Compound; Functional; Remark; Electron barrier [eV]
6H-SiC(0001)–ZrTe₃ interface; ML-r²SCAN with HSE06 band edges; this method failed a lab check; 0.59
ZnO(101̄0)–Pt₂Sn₃ interface; ML-r²SCAN with HSE06 band edges; this method failed a lab check; 0.05
GaAs(100)–Cr₃Ga interface; ML-r²SCAN with HSE06 band edges; this method failed a lab check; 0.68
AlN(101̄0)–TiSi₂ interface; ML-r²SCAN with HSE06 band edges; this method failed a lab check; 2.31
AlAs(001)–YC₂ interface; ML-r²SCAN with HSE06 band edges; this method failed a lab check; 0.67
Si(111)–Mo₂S₃ interface; ML-r²SCAN with HSE06 band edges; this method failed a lab check; 0.38
β-Ga₂O₃(001)–Pd₂Si interface; ML-r²SCAN with HSE06 band edges; this method failed a lab check; 0.65
AlN(0001)–ScB₁₂ interface; ML-r²SCAN with HSE06 band edges; this method failed a lab check; 2.87